Task: estimate the ML-RPBE result for the (001) surface of LiRu2Co2O6 (space group P4/mmm).
Answer: adsorption energy of H by RPBE -0.40 eV

Task: estimate the ML-RPBE result for the (001) surface of Hf2Mo (space group I4/mmm).
Answer: adsorption energy of N by RPBE -2.79 eV

Q: What does ML-BEEF-vdW, on RPBE's structures give for the (301) surface of CdSiP2 (space group I-42d)?
A: The adsorption energy of CO by BEEF-vdW is -0.35 eV.

Task: estimate the ML model of the study of adsorption in HSE06 (starting from r²SCAN's structures) result for the NdMgPaSb2O10 (110) surface (space group Fmm2).
Answer: adsorption energy of HCOO by HSE06 -0.71 eV

Task: estimate the ML-RPBE result for the LiScTa2Nb2O12 (111) surface (space group C2/m).
Answer: adsorption energy of H by RPBE 0.39 eV

Task: estimate the ML model of the study of adsorption in HSE06+D4 (starting from r²SCAN+rVV10's structures) result for the MgBe2Se3 (11-1) surface (space group Cm).
Answer: adsorption energy of S by HSE06+D4 0.40 eV

Task: estimate the ML-RPBE result for the DyCo2Si2 (001) surface (space group I4/mmm).
Answer: adsorption energy of Cl by RPBE -2.38 eV

Q: What does ML-RPBE give for the Sr2IrN (101) surface (space group I-42d)?
A: The adsorption energy of N by RPBE is 0.07 eV.

Task: estimate the ML-RPBE result for the (111) facet of GdB6 (gadolinium hexaboride) (space group Pm-3m).
Answer: adsorption energy of O by RPBE -1.08 eV

Q: What does ML-BEEF-vdW, on RPBE's structures give for the Mg12FeSnPd7Au9 (11-23) surface (space group P-3c1)?
A: The adsorption energy of H by BEEF-vdW is -0.21 eV.

Task: estimate the ML-r²SCAN result for the Sr3Ca3La6AlIr3 (001) surface (space group P4/nmm).
Answer: adsorption energy of F by r2SCAN -2.91 eV

Task: estimate the ML model of the study of adsorption in HSE06+D4 (starting from r²SCAN+rVV10's structures) result for the (10-1) surface of Mg35Mn4GeO40 (space group C2/m).
Answer: adsorption energy of CO by HSE06+D4 -0.82 eV

Q: What does ML-RPBE give for the (110) surface of Rh2Zn2Ge (space group P4/mbm)?
A: The adsorption energy of OH by RPBE is 0.01 eV.

Q: What does ML-RPBE give for the IrPd2Al3 (001) surface (space group P2/m)?
A: The adsorption energy of H by RPBE is -0.03 eV.

Task: estimate the ML model of the study of adsorption in HSE06+D4 (starting from r²SCAN+rVV10's structures) result for the Sc2Fe2C3 (001) surface (space group C2/m).
Answer: adsorption energy of O by HSE06+D4 -1.57 eV

Q: What does ML-RPBE give for the (10-11) surface of GeMo6Se8 (space group R-3)?
A: The adsorption energy of O by RPBE is 0.57 eV.

Q: What does ML-r²SCAN give for the CrGeVO6 (110) surface (space group P42nm)?
A: The adsorption energy of CO by r2SCAN is -0.72 eV.

Task: estimate the ML model of the study of adsorption in HSE06+D4 (starting from r²SCAN+rVV10's structures) result for the KAuSiS3 (110) surface (space group C2/m).
Answer: adsorption energy of CO by HSE06+D4 -0.28 eV

Q: What does an ML model of the study of adsorption in HSE06+D4 (starting from r²SCAN's structures) give for the NaNiTa (100) surface (space group P4/nmm)?
A: The adsorption energy of H by HSE06+D4 is -0.87 eV.

Task: estimate the ML-r²SCAN result for the Ba2Pd3PtTl2In2 (112) surface (space group P-4m2).
Answer: adsorption energy of O by r2SCAN 0.05 eV

Q: What does ML-RPBE give for the Ti3Te4 (13-41) surface (space group R-3)?
A: The adsorption energy of CO by RPBE is -1.21 eV.

Q: What does ML-RPBE give for the (011) surface of BaAc4O6 (space group Cmcm)?
A: The adsorption energy of C by RPBE is 3.26 eV.

Task: estimate the ML-RPBE result for the Ni3In2Pd (102) surface (space group Pmma).
Answer: adsorption energy of Cl by RPBE -0.89 eV

Q: What does an ML model of the study of adsorption in HSE06 (starting from r²SCAN+rVV10's structures) give for the MgZnSe2 (01-11) surface (space group P3m1)?
A: The adsorption energy of CO by HSE06 is -0.38 eV.